Estimated by a model fitted to DFT

Compound  Symmetry  Case  Theory  Remark  Result
4H-silicon carbide  P6₃mc, hexagonal  vanadium interstitial paired with a H interstitial  ML-HSE06 hybrid DFT  shallow levels aren't counted  ε(+2/+1) − E_v 1.02 eV
wurtzite ZnO  -  V_Zn-F_i pair  ML-HSE06  shallow levels aren't counted  thermodynamic +1/0 level above the valence band 0.35 eV
alpha-quartz SiO2  P3221  B on Si's site next to Sr on Si's site  ML-HSE06  shallow levels aren't counted  +2/+1 charge-state transition energy above the VBM 0.15 eV
diamond cubic Si  -  substitutional iron on the silicon sublattice paired with gallium in place of one silicon atom  surrogate HSE06  shallow levels aren't counted  transition level above valence band (+1/0) 0.12 eV
HfZrO4  Pc  Ta on Hf's site next to interstitial K, an ordered alloy  ML-predicted HSE06  shallow levels aren't counted  ε(+2/+1) referenced to the valence band edge 4.45 eV
polar orthorhombic HfO2  -  As_O-In_Hf complex  ML-HSE06  shallow levels aren't counted  +6/+4 thermodynamic level (from VBM) 1.08 eV
monoclinic ZrO2  P21/c  substitutional As on the Zr site in the first coordination shell of Ta occupying one Zr site  surrogate HSE06  shallow levels aren't counted  transition level above valence band (+2/0) 3.02 eV
β-Si3N4  -  complex of substitutional Zn on the Si site and the Sn_Si substitutional defect at nearest-neighbour separation  ML-HSE06  shallow levels aren't counted  -2/-4 ionization level above the VBM 4.99 eV
monoclinic Ga2O3  -  Li_i interstitial beside a Mo_Ga substitution  estimated HSE06  shallow levels aren't counted  transition level for +4/+3 relative to the VBM 1.05 eV